Machine-learning estimates, not calculations

estimated HSE06 gives a complex of an In_Be substitution and a K_i interstitial in wurtzite BeO in P63mc a stabilization energy of the pair in In_Be(-1) + K_i(0) → In_Be–K_i(-1) of 1.93 eV.